ML-r2SCAN+U, with HSE06's ε∞ predicts that CuGe2SiO5 [C2/m] has a low-frequency dielectric constant of 7.4. ML-r2SCAN with HSE06 band edges gives a lithium-on-nitrogen antisite defect (Li_N) in monoclinic LiSi2O3N [Pc, no. 7] (growth conditions giving the lowest defect formation energy) (remark: further charges may be stable) a formation energy (EF = Eg/2) of 2.79 eV. ML-DFT (r2SCAN) predicts that Ca and Ge on each other's sites in Ca4Ge3O10 [Pbca] (charge: 0) has an antisite pair formation energy (nearby sites) of 3.51 eV. ML-DFT (r2SCAN) predicts that a pair of Re_Co and Co_Re antisite defects in rhombohedral Re3Co [R-3m, no. 166] (charge: 0) has an antisite pair formation energy (nearby sites) of 0.42 eV.